formula & symmetry & system & method & formation enthalpy [eV] \\
\hline
Cu2Hf13Pd11Sb13 & C2 & neutral Hf vacancy, Hf-rich conditions & ML-r²SCAN & 0.91 \\
LiN3Ta2 & P3112 & neutral N vacancy, N-rich conditions & ML-r²SCAN & 3.30 \\
Co10HfScSi6 & Cm & neutral Si vacancy, Si-rich conditions & ML-r²SCAN & 2.76 \\
CrO2Si & R-3m & neutral O vacancy, O-rich conditions & ML-r²SCAN & 5.00 \\